# Predictions of a model fitted to DFT for materials that may not exist

ML-r2SCAN meta-GGA gives Rh2CuAu2 [P-3m1] an interband ε2 (0.5 eV) of 109.